Estimates, from a fitted model

Columns: ML-estimated Debye temperature θ_D [K]; ML-estimated Young's modulus [gigapascals]; ML-estimated bulk modulus [GPa]
Na8Fe5Co3Bi6O24: 327, 89, 78
YAlNi2: 344, 127, 101
cubic Bi₄Pd₇As₆ (space group No. 229): 199, 89, 101
GdAs₁₂Os₄: 345, 197, 149
Ba₂HgAs₂: 182, 55, 41.1
Ce₄FeTe: 157, 51, 36.8
Sn₃GeTe₄: 180, 43.4, 34.0
YOsP: 334, 202, 172